{"formula": "monoclinic RuV₂Zr₄Y₂N₇", "sg": "C2/m, monoclinic", "xc": "ML-DFT (r2SCAN)", "incompressibility K [GPa]": 216}
{"formula": "orthorhombic Sn₄Pt", "sg": "Fdd2, orthorhombic", "xc": "ML-DFT (r2SCAN)", "imaginary part of the dielectric constant due to interband transitions at 1.25 eV": 51}
{"formula": "orthorhombic Ni₂Mg₂Ge", "sg": "Immm, orthorhombic", "xc": "ML-DFT (r2SCAN)", "imaginary part of the dielectric constant due to interband transitions at 5 eV": 6.9}
{"formula": "monoclinic VBaSi₂O₆", "sg": "C2/c, monoclinic", "case": "at 300 K", "xc": "ML-r2SCAN+U", "κL at 100 nm grain size [W/m-K]": 3.7}